Surrogate-model predictions

A missing oxygen atom next to a lithium interstitial in m-HfO2 was studied in surrogate HSE06 (remark: shallow levels aren't counted), where its E(0/-1) − E_VBM equals 5.16 eV. Zn on the Be sublattice paired with an extra Cl atom between lattice sites at nearest-neighbour distance in wurtzite BeO was studied in ML-HSE06, where its complex binding energy, Zn_Be(-2) + Cl_i(-1) → Zn_Be–Cl_i(-3) equals 0.58 eV. Within ML-estimated HSE06, substitutional cadmium on the boron sublattice beside aluminum at a boron site in cubic BAs (remark: shallow levels aren't counted) is found to have a E(+1/0) − E_VBM of 0.09 eV. Vanadium at the silicon position neighboring chlorine at an interstitial site in 4H-carborundum (P6₃mc) was studied in ML-predicted HSE (remark: shallow levels aren't counted), where its (+/0) thermodynamic transition level above the valence band edge equals 1.45 eV. The nearest-neighbour configuration of the Cu-on-Si substitution and the B-on-Si substitution in alpha-quartz SiO2 (P3221) was studied in ML-estimated HSE06, where its complex binding energy with E_F at the conduction band's bottom equals -1.94 eV. A complex of silicon replacing a gallium atom and strontium on the indium site in InGaZnO4 (P2/m) (an ordered alloy) was studied in surrogate HSE06 (remark: shallow levels aren't counted), where its energy of the +1/0 transition above the valence band top equals 0.27 eV. Within ML-predicted HSE06, substitutional Li on the In sublattice paired with Zr replacing an In atom in zinc-blende InP is found to have a binding energy in the neutral charge state of 1.6 eV. The first-neighbour pair formed by Zn at a site normally held by Ge and Al occupying one Ge site in alpha-Ge was studied in surrogate HSE06, where its binding energy, neutral complex from neutral partners equals -0.13 eV. Within ML-HSE06, interstitial Cr next to interstitial Na in c-Si is found to have a binding energy for E_F pinned at the conduction band's bottom of 0.3 eV. Within estimated HSE06, one Li atom in place of a host Zr atom directly beside P at a site normally held by Zr in monoclinic ZrO2 (P21/c) is found to have a binding energy evaluated at the conduction band's bottom of -0.42 eV. Within estimated HSE06, the nearest-neighbour configuration of B occupying one Ga site and an interstitial Cu atom in wurtzite GaN (P63mc) (remark: shallow levels aren't counted) is found to have a transition level for +1/-1 relative to the VBM of 2.97 eV. Within ML-HSE06, Hf on Al's site next to S on O's site in α-Al2O3 (remark: shallow levels aren't counted) is found to have a thermodynamic charge transition level (+1/0) from the valence band of 6.5 eV. C at a N site next to Zn substituting for Si in β-Si3N4 (P63/m) was studied in ML-predicted HSE06, where its binding energy of the pair in charge state +1 equals 1.95 eV. Within ML-estimated HSE06, a complex of arsenic at a carbon site and an extra, interstitial fluorine atom in diamond (C) is found to have an equilibrium binding energy at the conduction band's bottom of 0.68 eV. Within ML-HSE06, As at a site normally held by N immediately neighbouring Ti substituting for Al in wurtzite AlN is found to have a binding energy (positive if they attract) (As_N(0) + Ti_Al(0) → As_N–Ti_Al(0)) of 0.49 eV. Within surrogate HSE06, the first-neighbour pair formed by Nb at a site normally held by B and interstitial Cr in h-BN is found to have a defect-pair binding energy for Nb_B(+2) + Cr_i(+1) → Nb_B–Cr_i(+3) of -0.59 eV. Within surrogate HSE06, substitutional Sb on the Si site immediately neighbouring one Li atom in an interstitial position in Si2N2O (Cmc21) is found to have a binding energy (positive if they attract) (Sb_Si(+1) + Li_i(+1) → Sb_Si–Li_i(+2)) of -0.59 eV. One Fe atom in an interstitial position directly beside a vacancy left by a missing Te atom in zinc-blende CdTe was studied in surrogate HSE06, where its energy lowering upon pairing, v_Te(0) + Fe_i(0) → v_Te–Fe_i(0) equals 0.65 eV. Pd substituting Au and migrating via a Au vacancy in Au (fcc) was studied in ML-predicted r2SCAN, where its migration barrier equals 0.89 eV. Within ML-HSE06, Cr in interstitial configuration carrying total charge +1 in LaAlO3 (R-3c) (rhombohedral) is found to have a diffusion barrier of 1.51 eV. One Al atom in place of a host Ge atom next to substitutional In on the Ge site in quartz-type GeO2 was studied in ML-estimated HSE06, where its binding energy (positive if they attract) (Al_Ge(0) + In_Ge(0) → Al_Ge–In_Ge(0)) equals 0.77 eV. N on O's site next to Ti on In's site in cubic In2O3 was studied in ML-predicted HSE06 (remark: shallow levels aren't counted), where its E_C − ε(+5/+4) equals 1.99 eV. Interstitial B [+1] in ZnO (wurtzite) was studied in ML-r2SCAN, where its migration enthalpy equals 1.07 eV. Within ML-HSE06, Ge migration by the interstitial mechanism in WS2 (P63/mmc) (bulk 2H, charge +2) is found to have a diffusion barrier of 1.3 eV. Within estimated HSE06, the nearest-neighbour pair of Li occupying one Mg site and a single Nb atom replacing Mg in MgO (Fm-3m) is found to have a pair binding energy (Li_Mg(-1) + Nb_Mg(+3) → Li_Mg–Nb_Mg(+2)) of 1.37 eV. Diffusion of interstitial vanadium in rutile SnO2 (net charge +5) was studied in surrogate HSE06 hybrid DFT, where its migration barrier equals 0.66 eV. Within ML-HSE06, a V_O vacancy beside K on the Ga site in beta-Ga2O3 (C2/m) (remark: shallow levels aren't counted) is found to have a thermodynamic +2/+1 level above the valence band of 0.81 eV.